ZnSrTi2O6 [P42/m], (100) surface; ML-r2SCAN+U; surface energy per unit area: 1.07 J/m2
monoclinic NdRu2O5(11-1) slab [C2/c, no. 15]; ML-DFT-r2SCAN; surface energy per unit area: 1.36 J/m2
tetragonal Ce3P4(001) slab [I-42m, no. 121]; ML-r2SCAN+rVV10; surface energy per unit area: 1.14 J/m2
trigonal Ca3LaMg8(PO4)8(0001) slab [P3, no. 143]; ML-DFT-r2SCAN; surface energy per unit area: 0.68 J/m2
cubic TiV2Sn(311) slab [Fm-3m, no. 225]; ML-DFT-PBEsol; surface energy per unit area: 2.03 J/m2
orthorhombic Cs3MoN3(001) slab [Cmcm, no. 63]; ML-DFT-r2SCAN; surface energy per unit area: 0.28 J/m2
orthorhombic Cs2Ba3P4(031) slab [Pnma, no. 62]; ML-r2SCAN+rVV10; surface energy per unit area: 0.54 J/m2
rhombohedral Ti6Be2C7(0001) slab [R-3m, no. 166]; ML-DFT-r2SCAN; surface energy per unit area: 1.85 J/m2